Learned estimates of DFT results for possibly hypothetical materials:

melt-quenched amorphous Fe$_{51}$N$_{13}$Sc$_{28}$H$_{8}$ (ρ = 2.138 g/cm³) by ML-DFT-r2SCAN (remark: a learned potential made the glass) -> static dielectric constant 14
Cu(111) on B-ended AlB2(0001) (aluminium diboride structure) by ML-r²SCAN+rVV10 (remark: this method failed a lab check) -> work of separation 3.3 J/m²